- Ba3MgSn4O12 in Pmmm: ML-DFT-r2SCAN formation energy -2.4 eV per atom
- C2HO2Cl3 in P21/c, monoclinic: ML-r²SCAN+rVV10 mean electron effective mass 5 electron masses
- Te2O5 (001) covered by La2Pd2O5 (110): ML-r²SCAN+rVV10 with HSE06 band edges valence offset (film less substrate) 1.6 eV
- Al2O3–HfO2–Nb2O5 glass (36.9 mol% Al2O3, 46.2 mol% HfO2, 16.9 mol% Nb2O5): ML-r²SCAN+rVV10 (remark: a learned potential made the glass) Young's modulus 135 GPa
- GaAs0.4375Sb0.5625/Al0.75Ga0.25P0.625Sb0.375 on InP(001): ML-HSE06 with spin–orbit coupling (remark: this method failed a lab check) hole barrier from the first layer into the second 0.5 eV
- Sr2CaBN3 in P4/mmm, tetragonal: ML-DFT-HSE06 predicted band gap 1.6 eV
- CaIn3Au4 in I-4m2, tetragonal: ML-DFT-r2SCAN formation energy -0.4 eV per atom
- Cs2GeTe2S in C2/m: ML-r²SCAN+rVV10 formation energy -0.9 eV per atom
- single-layer SnSe on a Pt (100) electrode: ML-r²SCAN+rVV10 unrelaxed work of separation 2.7 J/m²
- Sb4SeS5 in Pmn21: ML-DFT-r2SCAN mean electron effective mass 0.5 electron masses
- Hf2ZrTi2N6 in C2: ML-DFT-HSE06 predicted band gap 0.0 eV
- V (110)–TaN-terminated Ta2N (10−11) (ε-Fe2N type) interface: ML-r²SCAN+rVV10 (remark: this method failed a lab check) work of separation 4.3 J/m²
- RuNi2Rh in Pmma, orthorhombic: ML-DFT-r2SCAN plasma frequency 5.1 eV
- iridium ditelluride (IrTe2) in Pa-3, cubic: ML-DFT-r2SCAN resistivity at 300 K 45 μΩ cm
- lithium strontium phosphate (LiSrPO4) in P31c, trigonal, (10-10)-oriented surface: ML-DFT-r2SCAN surface energy 0.8 J/m²
- CsLi2B13H13 in Fm-3m: ML-DFT-r2SCAN hole mass 10 m_e
- Mn2NiAl in P4/mmm, (111) surface: ML-DFT-r2SCAN work function 4.6 eV
- ZnS0.4375Se0.5625/ZnS0.6875Se0.3125 on GaAs(001): ML-HSE06 with spin–orbit coupling (remark: this method failed a lab check) electron barrier from the first layer into the second 0.0 eV
- single-layer PbI2 on a W (111) electrode: ML-r²SCAN+rVV10 with HSE06 band edges (remark: this method failed a lab check) electron barrier -0.3 eV
- K2Ta2Al3Br6O6F3 in I212121, orthorhombic: ML-DFT-HSE06 predicted band gap 4.3 eV
- C4H4Br2O4 in P21/c, monoclinic: ML-r²SCAN+rVV10 mean electron effective mass 5 electron masses
- AgHf2(NO4)3 in R-3c, rhombohedral: ML-DFT-r2SCAN hole mass 9 m_e
- SiO2–ZrO2–Al2O3 glass (65.2 mol% SiO2, 26.1 mol% ZrO2, 8.7 mol% Al2O3): ML-r²SCAN+rVV10 (remark: a learned potential made the glass) formation energy -3.1 eV/atom
- Ta2O5–ZrO2 glass (88.7 mol% Ta2O5, 11.3 mol% ZrO2): ML-r²SCAN+rVV10 (remark: a learned potential made the glass) formation energy -3.1 eV/atom